Surrogate-model predictions

Ti substituting for Hf adjacent to the Na_i defect in polar orthorhombic HfO2 was studied in estimated HSE06, where its pair binding energy (Ti_Hf(0) + Na_i(+1) → Ti_Hf–Na_i(+1)) equals 0.35 eV.

The +1 state of diffusing Ti interstitials in ZnSe (zinc-blende) was studied in ML-predicted r2SCAN, where its migration barrier equals 1.32 eV.

Within ML-estimated HSE06, the Cr_i-Si_i pair in diamond cubic Si (remark: shallow levels aren't counted) is found to have a (+1/0) level measured from the valence band maximum of 0.42 eV.

Within surrogate HSE06, P on Cu's site next to a vacancy of O in Cu2O in Pn-3m is found to have a binding energy associated with P_Cu(0) + v_O(0) → P_Cu–v_O(0) of 0.15 eV.

Ga_int(+1) in tetragonal ZrO2 was studied in ML-predicted r2SCAN, where its migration barrier equals 1.56 eV.

Within ML-HSE06, Sb substituting for Zn next to Al occupying one Zn site in zinc-blende ZnTe is found to have an equilibrium binding energy at the valence band's top of -0.14 eV.

Zr in place of one B atom beside a Be atom occupying a B site in h-BN in P63/mmc was studied in ML-HSE06, where its binding energy for E_F pinned at the conduction band's bottom equals -0.28 eV.

Li at a site normally held by Hf immediately neighbouring a single Al atom replacing Zr in HfZrO4 in Pc (an ordered alloy) was studied in ML-predicted HSE06 (remark: shallow levels aren't counted), where its transition level above valence band (-1/-2) equals 1.47 eV.

Sb replacing a Be atom next to Zr at a Be site in alpha-BeO was studied in surrogate HSE06 (remark: shallow levels aren't counted), where its location of ε(-1/-2) above the valence band edge equals 8.56 eV.

Within estimated HSE06, interstitial Ru atoms carrying total charge 0 in In2O3 (bixbyite) is found to have a rate-limiting migration barrier of 1.6 eV.

A H_i interstitial beside Re in place of one Si atom in α-quartz SiO2 was studied in ML-predicted HSE06 (remark: shallow levels aren't counted), where its thermodynamic charge transition level (0/-1) from the valence band equals 5.89 eV.

Within surrogate HSE06, a Fe atom at an interstitial site next to a N_i interstitial in hexagonal La2O3 (remark: shallow levels aren't counted) is found to have a ε(+4/+3) − E_V of 1.47 eV.

Diffusing I interstitials in the -1 charge state in ZnO in P63mc (wurtzite) was studied in ML-estimated r2SCAN, where its energy barrier for diffusion (excluding formation) equals 0.89 eV.

Sn substituting for Y adjacent to B occupying one Y site in bixbyite Y2O3 was studied in ML-predicted HSE06 (remark: shallow levels aren't counted), where its +2/+1 charge-state transition energy above the VBM equals 0.82 eV.

Al at a site normally held by Si paired with substitutional Al on the Si site at nearest-neighbour distance in 4H-SiC was studied in ML-predicted HSE06, where its binding energy (positive if they attract) (Al_Si(0) + Al_Si(0) → Al_Si–Al_Si(0)) equals 0.23 eV.

A complex of a Be atom occupying a Hf site and Mn replacing a Si atom in zircon-type HfSiO4 was studied in surrogate HSE06 (remark: shallow levels aren't counted), where its -4/-5 transition level relative to the CBM (downward) equals 0.04 eV.